barium magnesium antimonide (BaMg5Sb4) (P-3m1, trigonal), magnesium self-interstitial, defect formation energy minimized over growth conditions by ML-r2SCAN+rVV10 with HSE06 band edges (remark: further charges may be stable) -> formation energy with Fermi level in mid gap 0.46 eV